Ca2MnTeO6 (C2/m), Ca on Mn's site / ML-r2SCAN with HSE06 band edges (remark: further charges may be stable) / ε(0/+1) − E_v 0.47 eV
Y3ScZn6Pt7Au2 (Pmmn) / ML-DFT-r2SCAN / bulk resistivity at room temperature 26.7 μΩ cm
Ge34S28Te19Se19 glass / ML-r2SCAN with HSE06's shift (remark: a learned potential made the glass; this method failed a lab check) / estimated E_g (Tauc) 1.11 eV
crystalline Hf3Pd on amorphous Al2O3 with 4.5 O/nm² between them / ML-DFT-r2SCAN (remark: a learned potential made the glass; this method failed a lab check) / effective metal work function 3.62 eV
Pm-3m RuAl(100) on I4/mmm Ca4Bi2O(001) / ML-r2SCAN+rVV10 with HSE06 band edges (remark: this method failed a lab check) / Schottky barrier height for electrons 0.48 eV
LaTlGe6Te10S (P-1), (001) facet / ML-r2SCAN+rVV10 / VBM depth below vacuum 5.17 eV
junction between AlAs0.75Sb0.25 and Ge, (110) orientation, at the in-plane lattice constant of InAs / ML-HSE06 with spin–orbit coupling (remark: this method failed a lab check) / valence band offset (AlAs0.75Sb0.25 relative to Ge) -0.82 eV
Nb2Se9 (P-1) / ML-r2SCAN+rVV10 / enthalpy of formation -0.56 eV/atom
TiGe2(111)/GaAsO4(01-12) interface / ML-r2SCAN+rVV10 with HSE06 band edges (remark: this method failed a lab check) / Schottky barrier height for electrons 1.17 eV
Nb57N25P18 glass / ML-DFT-r2SCAN (remark: a learned potential made the glass) / gravimetric density 7.15 g/cm^3
film of ZrN on ZnS(001) / ML-DFT-r2SCAN / interfacial energy 0.67 J/m2
Pa2VO6 (Pnnm) / ML-DFT-r2SCAN / hole mass 11.3 m₀
Sr4Be4Zn3RuO13 (P422), Ru–Sr exchange defect, charge: 0 / ML-DFT-r2SCAN / total energy change on exchanging the positions of two nearby atoms 3.94 eV
P63/mmc Ti3SiC2(0001) on Fm-3m SrTe(100) / ML-r2SCAN+rVV10 with HSE06 band edges (remark: this method failed a lab check) / Schottky barrier height for electrons -0.04 eV
TiB2(10-12)/ScAl3N4(010) [wurtzite (11-20)] interface, fit 2 / ML-r2SCAN+rVV10 with HSE06 band edges (remark: this method failed a lab check) / Schottky barrier height for electrons 1.95 eV
In2AlP3 (I-4m2), (101) facet, from the bulk band edges / ML-DFT-r2SCAN / VBM depth below vacuum 5.32 eV